| crystal | symmetry | theory | widest phonon gap [cm-1] |
|---|---|---|---|
| Cu3 Ge1 O8 | R3̄m, no. 166 | ML-r2SCAN+U+rVV10 | 15 |